Compound; Space group; Case; Theory; Remark; Result
In₀.₃₁₂₅Ga₀.₆₈₇₅As₀.₈₁₂₅Sb₀.₁₈₇₅/Cd₀.₃₇₅Mg₀.₆₂₅S₀.₄₃₇₅Se₀.₅₆₂₅ heterostructure (substrate: InP(001)); -; -; ML-HSE06 + SOC; this method failed a lab check; ΔEv (In₀.₃₁₂₅Ga₀.₆₈₇₅As₀.₈₁₂₅Sb₀.₁₈₇₅ relative to Cd₀.₃₇₅Mg₀.₆₂₅S₀.₄₃₇₅Se₀.₅₆₂₅) 1.8 eV
K4CuV5O15Cl; P4; neutral O vacancy, O-rich; ML-r2SCAN+U; -; energy of formation 2.4 eV
CaCr₃CoPtN₂; No. 156; -; ML-HSE06 hybrid DFT; -; estimated electronic band gap 0.0 eV
cubic strontium titanate (100) covered by α-Li₂O(111), fit 2; -; -; ML-r2SCAN+rVV10; this method failed a lab check; work of separation W_sep 1.3 J/m²
Y₂Ni₃Si(0001) slab; No. 166; -; ML-r2SCAN meta-GGA; -; r²SCAN adsorption energy of CH₃ 0.1 eV
RbCa8Te6RuS4; Pmm2; -; ML-r2SCAN+rVV10; -; E_f -1.8 eV/atom
cubic copper tantalum selenide (110)/cubic barium stannate (110) interface; -; -; ML-r2SCAN+rVV10 with HSE06 band edges; -; ΔEv (Cu₃TaSe₄ relative to BaSnO₃) 2.4 eV
Sr₂Au₂Ga(001) slab; No. 15; -; ML-r2SCAN meta-GGA; -; surface energy σ 0.7 J/m²
1L-HfS₂ in contact with iron(110); -; -; ML-r2SCAN+rVV10; -; unrelaxed work of adhesion 1.6 J/m²
Ta2Ti3SbO12; P1; -; ML-r2SCAN meta-GGA; -; E_f -2.9 eV/atom
CuVO₃F; No. 29; -; ML-HSE06 hybrid DFT; -; estimated electronic band gap 3.3 eV
a-Te₅₂Si₃₆As₁₂; -; -; ML-r2SCAN meta-GGA; a learned potential made the glass; DC dielectric constant 12